# Values estimated by a neural network for materials that may not exist

P42/mnm GeO2(100) on P63mc AlN(10-10) was studied in ML-r2SCAN+rVV10, where its interface dipole (ID) equals 1.40 eV.